Machine-learning estimates, not calculations

Calculations on a N–Mn defect pair (N_C–Mn_i) in 4H-SiC with surrogate HSE (remark: shallow levels aren't counted) yield an Ec − ε(+1/0) of 0.7 eV.